ML estimates for known or invented materials

Q: What does ML-r2SCAN with HSE06's shift give for a-SiO<sub>2</sub>-ZrO<sub>2</sub>-HfO<sub>2</sub>-La<sub>2</sub>O<sub>3</sub> (molar ratio 40:26.7:22.2:11.1) (remark: a learned potential made the glass; this method failed a lab check)?
A: The n at 633 nm is 1.893.

Q: What does ML-r2SCAN with HSE06's shift give for amorphous Si66In31Ti3 oxide (remark: a learned potential made the glass; this method failed a lab check)?
A: The n at 633 nm is 1.655.

Q: What does ML-r2SCAN with HSE06's shift give for a-Si<sub>0.64</sub>Al<sub>0.36</sub>O<sub>0.59</sub>N<sub>0.82</sub> (remark: a learned potential made the glass; this method failed a lab check)?
A: The n at 633 nm is 1.860.

Q: What does ML-r2SCAN with HSE06's shift give for amorphous Al65H27O8 at 2.113 g/cm³ (remark: a learned potential made the glass; this method failed a lab check)?
A: The n at 633 nm is 3.02.